ML-DFT-HSE06 predicts that Sr$_2$Ca$_2$BiF$_{11}$ (#68) has an ε$_∞$ of 2.35.
ML-r2SCAN and r2SCAN+rVV10 predicts that SnHg$_2$C$_2$IF$_9$ (#3) has an ε$_∞$ of 3.14.
ML-DFT-r2SCAN gives LiAg2VO4 (Cc) a r2SCAN electronic dielectric constant of 4.62.
ML-DFT-r2SCAN gives Ga2Sn2O5 (Pbcn) an ε$_∞$ of 4.87.
ML-DFT-HSE06 predicts that Sn$_2$Nb$_2$O$_7$ (#12) has an ε$_∞$ of 5.28.
ML-DFT-r2SCAN predicts that KRbCu$_6$O$_4$ (#1) has a r2SCAN electronic dielectric constant of 4.47.
ML-DFT-r2SCAN gives Sm$_2$GeO$_5$ (#62) a r2SCAN electronic dielectric constant of 3.89.
ML-DFT-r2SCAN gives CaSeO$_4$ (calcium selenate) (#46) an ε$_∞$ of 2.94.
ML-DFT-HSE06 predicts that Sr$_3$SnSe$_4$ (#31) has an ε$_∞$ of 6.23.
ML-DFT-HSE06 gives Ba$_3$CaSb$_2$S$_2$O$_{15}$ (#186) an ε$_∞$ of 3.01.
ML-r2SCAN+U and HSE06 gives Mg$_3$V$_4$Ni$_3$H$_4$Pb$_2$O$_{20}$ (#4) an ε$_∞$ of 3.95.
ML-DFT-r2SCAN predicts that CsBa$_4$LaH$_{12}$ (#221) has a r2SCAN electronic dielectric constant of 3.95.